## In4PuRbI8 (I4/mmm)
ML-DD-RSH-CAM with spin-orbit coupling results
predicted band gap: 2.33 eV

## non-crystalline Si0.81Ge0.19O1.172N0.552
ML-r²SCAN+rVV10 results
remark: a learned potential made the glass
formation energy: -2.05 eV/atom